Surrogate-model predictions

{"compound": "monoclinic HfO2", "system": "pair made of a Ca dopant on a Hf site and a Ca dopant on a Hf site", "method": "ML-HSE06", "binding energy for neutral pair from neutral constituents (> 0 is attractive) [eV]": 0.58}
{"compound": "CSi", "space_group": "F-43m", "system": "vacancy-mediated I diffusion on the Si sublattice, 3C, q = 0", "method": "ML-estimated r²SCAN", "migration barrier [eV]": 4.46}